| Crystal | Symmetry | Functional | Remark | Result |
|---|---|---|---|---|
| solid solution of rhenium in molybdenum at a temperature of 750 K | - | ML-r2SCAN meta-GGA | - | free energy of solute segregation to grain boundaries -0.28 eV |
| amorphous La50Si37Ti13 oxide | - | ML-r2SCAN meta-GGA | a learned potential made the glass | estimated band gap (tail states included) 3.74 eV |
| K(110) on a SiO2(111) (α-cristobalite type) substrate | - | ML-r2SCAN+rVV10 | this method failed a lab check | work of interfacial separation per unit area 0.94 J/m² |
| amorphous Al41La40Si19 oxide | - | ML-r2SCAN meta-GGA | a learned potential made the glass | ΔE_form -3.37 eV atom⁻¹ |
| Gd10Lu3Sc3O24 | R3 | ML-r2SCAN meta-GGA | - | B_0 147 GPa |
| a-Se0.76Sb0.19Ge0.05 | - | ML-r2SCAN meta-GGA | a learned potential made the glass | static relative permittivity 16.2 |
| monolayer WSe2 on Ag(110) | - | ML-r2SCAN+rVV10 with HSE06 band edges | this method failed a lab check | E_c − E_F at the interface 0.49 eV |
| HfMn6GaGe5 | P6mm | ML-r2SCAN, from the Fermi surface | - | average Drude plasma frequency 1.97 eV |